According to an ML model of a learned potential, Ga6Si14As25Se55 glass has a density ρ of 3.84 g/cc.

At the ML model of a learned potential level, Ge7As32Sb14Se47 glass shows a density ρ of 4.56 g/cc.

At the ML model of a learned potential level, amorphous Al68As32 oxide shows a density ρ of 3.29 g/cc.

According to an ML model of a learned potential, Si5As34Sb14Te47 glass has a density ρ of 5.37 g/cc.

At the ML model of a learned potential level, Bi10Ge47Se43 glass shows a density ρ of 4.90 g/cc.

At the ML model of a learned potential level, amorphous Sb23Ge13S64 shows a density ρ of 3.38 g/cc.

According to an ML model of a learned potential, As15Te19S66 glass has a density ρ of 3.31 g/cc.

According to an ML model of a learned potential, amorphous Sb48Ta43Al9 oxide has a density ρ of 5.33 g/cc.

According to an ML model of a learned potential, 53.6SrO·34.6SiO2·7.8Al2O3·3.9Sc2O3 glass has a density ρ of 3.65 g/cc.

According to an ML model of a learned potential, amorphous Cu93Al7 oxide has a density ρ of 4.07 g/cc.

According to an ML model of a learned potential, amorphous Si85La15 oxide has a density ρ of 2.80 g/cc.

According to an ML model of a learned potential, amorphous Ge55Se45 has a density ρ of 4.68 g/cc.